ML-r2SCAN+rVV10 with HSE06 band edges gives the Pb (111)–trigonal boria-structured B₂O₃ (01−11) interface an electron barrier of 2.6 eV. ML-r2SCAN+rVV10 with HSE06 band edges predicts that Ce(001) on HfO2(001) (baddeleyite structure) has an electron barrier of 1.1 eV. ML-r2SCAN+rVV10 with HSE06 band edges predicts that Pt3Sn(111) on HfO2(−111) (baddeleyite structure) has an electron barrier of 2.5 eV. ML-r2SCAN+rVV10 with HSE06 band edges predicts that the Mg (0001)–baryte-structured BaSO₄ (100) interface has an electron barrier of 2.2 eV. ML-r2SCAN+rVV10 with HSE06 band edges gives the Ag (111)–SiO₂ (0001) (quartz type) interface an electron barrier of 2.2 eV. ML-r2SCAN+rVV10 with HSE06 band edges predicts that Ce(001) on C(001) (diamond structure) has an electron barrier of 4.2 eV. ML-r2SCAN+rVV10 with HSE06 band edges predicts that the TiAl (101)–SrO-ended cubic perovskite-structured SrTiO₃ (001) interface has an electron barrier of 0.0 eV. ML-r2SCAN+rVV10 with HSE06 band edges gives Cr(110) on CaO(110) (rock salt structure) an electron barrier of 1.5 eV. ML-r2SCAN+rVV10 with HSE06 band edges predicts that Au(111) on YVO4(110) (zircon structure) has an electron barrier of 0.7 eV. ML-r2SCAN+rVV10 with HSE06 band edges gives the Ga (010)–monoclinic tungsten trioxide-structured WO₃ (−101) interface an electron barrier of -0.1 eV. ML-r2SCAN+rVV10 with HSE06 band edges gives the Fe (110)–fluorite-structured SrF₂ (111) interface an electron barrier of 3.1 eV. ML-r2SCAN+rVV10 with HSE06 band edges predicts that Rh(001) on LaOBr(001) (matlockite structure) has an electron barrier of 1.7 eV. ML-r2SCAN+rVV10 with HSE06 band edges gives Au(111) on Y2SiO5(001) (X2 oxyorthosilicate structure) an electron barrier of 4.2 eV. ML-r2SCAN+rVV10 with HSE06 band edges predicts that the CuZn (110)–matlockite-structured LaOBr (001) interface has an electron barrier of 1.9 eV. ML-r2SCAN+rVV10 with HSE06 band edges predicts that the Ga (010)–fluorite-structured CaF₂ (110) interface has an electron barrier of 4.2 eV. ML-r2SCAN+rVV10 with HSE06 band edges gives the Os (0001)–Zr-ended orthorhombic perovskite-structured SrZrO₃ (101) interface an electron barrier of 2.3 eV. ML-r2SCAN+rVV10 with HSE06 band edges gives the Nb (110)–C (111) (diamond type) interface an electron barrier of 4.0 eV. ML-r2SCAN+rVV10 with HSE06 band edges predicts that the CuAu (101)–ilmenite-structured ZnTiO₃ (10−14) interface has an electron barrier of 1.5 eV. ML-r2SCAN+rVV10 with HSE06 band edges gives the Pd (001)–Li-ended γ-LiAlO2-structured LiAlO₂ (101) interface an electron barrier of 3.2 eV. ML-r2SCAN+rVV10 with HSE06 band edges gives the Ru (0001)–rock salt-structured KBr (110) interface an electron barrier of 2.1 eV. ML-r2SCAN+rVV10 with HSE06 band edges predicts that the Al (001)–GeO₂ (100) (rutile type) interface has an electron barrier of -0.1 eV. ML-r2SCAN+rVV10 with HSE06 band edges gives the Pd (111)–Sn-ended orthorhombic perovskite-structured CaSnO₃ (010) interface an electron barrier of 1.9 eV. ML-r2SCAN+rVV10 with HSE06 band edges predicts that the AgMg (110)–TiO₂ (101) (rutile type) interface has an electron barrier of 0.4 eV. ML-r2SCAN+rVV10 with HSE06 band edges predicts that the Sb (0001)–ilmenite-structured MgTiO₃ (10−14) interface has an electron barrier of 1.4 eV. ML-r2SCAN+rVV10 with HSE06 band edges gives the Pt₃Sn (111)–orthorhombic perovskite-structured YAlO₃ (010) interface an electron barrier of 4.5 eV. ML-r2SCAN+rVV10 with HSE06 band edges gives the Ba (110)–orthorhombic perovskite-structured LaInO₃ (100) interface an electron barrier of 0.6 eV. ML-r2SCAN+rVV10 with HSE06 band edges predicts that the Os (0001)–litharge-structured PbO (001) interface has an electron barrier of 0.7 eV. ML-r2SCAN+rVV10 with HSE06 band edges predicts that the Ti (0001)–SiO₂ (110) (rutile type) interface has an electron barrier of 3.3 eV. ML-r2SCAN+rVV10 with HSE06 band edges gives Pd(111) on YPO4(100) (zircon structure) an electron barrier of 4.3 eV. ML-r2SCAN+rVV10 with HSE06 band edges predicts that the Co (0001)–Ga₂O₃ (0001) (corundum type) interface has an electron barrier of 1.9 eV. ML-r2SCAN+rVV10 with HSE06 band edges predicts that the Zn (0001)–bixbyite-structured Sc₂O₃ (110) interface has an electron barrier of 2.1 eV. ML-r2SCAN+rVV10 with HSE06 band edges gives the Cr (110)–wurtzite-structured ZnO (10−10) interface an electron barrier of -0.3 eV.